At the ML-DD-RSH-CAM level, oxygen-site fluorine (F_O) in orthorhombic CsTaB2O6 (Pmn21, #31) (remark: further charges may be stable) shows a (+/0) charge transition level above the VBM of 5.8 eV.